Estimates from a network trained on simulations for materials that may not exist

| Crystal | Functional | Remark | φ_Bn [eV] |
|---|---|---|---|
| PtGe2 deposited on AlSb(001) | ML-r2SCAN with HSE06 band edges | this method failed a lab check | 1.02 |
| α-FeSi2 deposited on GaSb(110) | ML-r2SCAN with HSE06 band edges | this method failed a lab check | 0.34 |
| Ti2Cu3 deposited on Ge(111) | ML-r2SCAN with HSE06 band edges | this method failed a lab check | 0.48 |
| Ir2P on 4H-SiC(0001) | ML-r2SCAN with HSE06 band edges | this method failed a lab check | 1.65 |
| Ni2In on 6H-SiC(000-1) | ML-r2SCAN with HSE06 band edges | this method failed a lab check | 1.16 |
| YRh2 deposited on BP(001) | ML-r2SCAN with HSE06 band edges | this method failed a lab check | 1.09 |
| YGa2 deposited on Ga2AsSb(110) | ML-r2SCAN with HSE06 band edges | this method failed a lab check | 0.03 |
| RhAs deposited on AlGaN2(10-10) | ML-r2SCAN with HSE06 band edges | this method failed a lab check | 1.99 |
| Cu2As on GaP(001) | ML-r2SCAN with HSE06 band edges | this method failed a lab check | 1.29 |
| V5Si3 deposited on ZnTe(001) | ML-r2SCAN with HSE06 band edges | this method failed a lab check | 1.37 |
| ZrIr2 deposited on N-terminated diamond(001) | ML-r2SCAN with HSE06 band edges | this method failed a lab check | 3.38 |
| CuZn deposited on GaN(10-10) | ML-r2SCAN with HSE06 band edges | this method failed a lab check | 1.29 |
| Pt3Si deposited on Ga2AsSb(001) | ML-r2SCAN with HSE06 band edges | this method failed a lab check | 0.21 |
| TaMoN deposited on ZnO(10-10) | ML-r2SCAN with HSE06 band edges | this method failed a lab check | -0.15 |
| RhGa deposited on diamond(001) | ML-r2SCAN with HSE06 band edges | this method failed a lab check | 4.59 |
| RhSb deposited on diamond(001) | ML-r2SCAN with HSE06 band edges | this method failed a lab check | 4.45 |